formula; theory; interfacial energy γ [J m⁻²]
Ta3B4 on CdTe(001); ML-r2SCAN meta-GGA; 1.69
silicon(100)/lanthanum dihydride interface, with segregated Ag; ML-r2SCAN meta-GGA; 0.14
silicon(110)/Y3Au2 interface, with segregated Ga; ML-r2SCAN meta-GGA; -0.28
cadmium telluride (001)/PdCu3 interface; ML-r2SCAN meta-GGA; 0.77
silicon(100)/dimolybdenum carbide interface, with segregated Be; ML-r2SCAN meta-GGA; 1.24
TaNi2Ga on AlSb(110); ML-r2SCAN meta-GGA; 0.73
YB2 on AlN(000-1); ML-r2SCAN meta-GGA; 1.72
zinc oxide (000-1)/ditantalum silicide interface; ML-r2SCAN meta-GGA; -1.03
cadmium telluride (110)/Ag3In interface; ML-r2SCAN meta-GGA; 0.51
beryllium telluride (001)/europium disilicide interface; ML-r2SCAN meta-GGA; -0.35
CaGe2 on H-terminated diamond(110); ML-r2SCAN meta-GGA; -0.42
Au3Cu on GaN(0001); ML-r2SCAN meta-GGA; 1.23
Lu3Si5 on AlN(10-10); ML-r2SCAN meta-GGA; 1.34
PdSi on O-terminated diamond(001); ML-r2SCAN meta-GGA; -1.92
Sc on AlP(110); ML-r2SCAN meta-GGA; -1.84
AlGaN2(0001)/AuSn interface; ML-r2SCAN meta-GGA; 1.29
6H-SiC(000-1)/Mo3Ga interface; ML-r2SCAN meta-GGA; 2.17
zinc oxide (0001)/AuGa2 interface; ML-r2SCAN meta-GGA; 0.69
6H-SiC(0001)/HfRh3 interface; ML-r2SCAN meta-GGA; 0.90
InGaP2(110)/chromium monoboride interface; ML-r2SCAN meta-GGA; 1.91
4H-SiC(000-1)/Ti3Ga interface; ML-r2SCAN meta-GGA; 0.38
4H-SiC(000-1)/zinc interface; ML-r2SCAN meta-GGA; 1.64
gallium arsenide (100)/Ti5Sn3 interface; ML-r2SCAN meta-GGA; -0.08
AlGaN2(10-10)/Be2Fe interface; ML-r2SCAN meta-GGA; 1.66